crystal; method; remark; barrier height ΦBn [eV]
V on Ga2AsSb(001); ML-r2SCAN with HSE06 band edges; this method failed a lab check; 0.16